# Neural-network predictions for real and hypothetical materials

Q: What does ML-r2SCAN+U give for K2LaSb3O10 (P23)?
A: The calculated density is 5.31 g cm⁻³.

Task: estimate the ML-r2SCAN meta-GGA result for Ca2InSb (P21/m).
Answer: C13 22 GPa

Q: What does ML-r2SCAN+rVV10 give for the zinc oxide (0001)A (P6₃mc)/thallium fluoride (100) (Pbcm) interface?
A: The interface dipole is 0.61 eV.

Q: What does ML-r2SCAN+rVV10 give for the molybdenum(110) (Im-3m)/GST(0001) (P-3m1) interface?
A: The interface dipole is 0.35 eV.